crystal  symmetry  system  theory  remark  result
GaAlAsP  Pmm2, orthorhombic  (110) surface plane, from the bulk band edges  ML-r2SCAN meta-GGA  -  ionization energy 5.44 eV
CaMgCu2In2  P-3m1  -  ML-HSE06 hybrid DFT  -  estimated band gap 0.00 eV
Ir(111) on a Sr-ended SrHfO3(101) (orthorhombic perovskite structure) substrate  -  -  ML-r2SCAN+rVV10  this method failed a lab check  ideal work of separation (W_sep) 1.03 J/m²
CaTiO3/NaTa0.25Sb0.75O3 heterostructure, coherently strained to (001)-oriented Ba0.5Ca0.5ZrO3  -  -  an ML model of a dielectric-dependent hybrid + SOC  this method failed a lab check  electron barrier from CaTiO3 into NaTa0.25Sb0.75O3 -0.77 eV
BaTiV2O8  P-3m1, trigonal  neutral oxygen vacancy defect, O-rich  ML-r2SCAN meta-GGA  -  formation enthalpy 4.50 eV
Hf3Te4S2  P3m1, trigonal  -  ML-HSE06 hybrid DFT  -  estimated band gap 0.00 eV
cobalt in palladium at 850 K  -  -  ML-r2SCAN meta-GGA  -  grain boundary segregation free energy -0.17 eV
K0.5Ag0.5NbO3/Ba0.5Sr0.5TiO3 heterostructure, coherently strained to (001)-oriented PrScO3  -  -  an ML model of a dielectric-dependent hybrid + SOC  this method failed a lab check  electron barrier from K0.5Ag0.5NbO3 into Ba0.5Sr0.5TiO3 0.42 eV
amorphous Sn36In24Si21W19 oxide  -  -  ML-r2SCAN+rVV10  a learned potential made the glass  elastic modulus 84 GPa
amorphous TiO2-doped HfO2 (19 mol% TiO2)  -  -  ML-r2SCAN+rVV10  a learned potential made the glass  volumetric mass density 8.56 g/cm³
Pb2BiVO6  Cmc21, orthorhombic  (100) surface plane  ML-r2SCAN meta-GGA  -  ionization energy 6.50 eV
a-Ti0.8Be0.2O1.8/GaN insulator-semiconductor interface  -  -  ML-r2SCAN with hybrid band edges  a learned potential made the glass; this method failed a lab check  conduction-edge offset (Ti0.8Be0.2O1.8 relative to GaN) 0.67 eV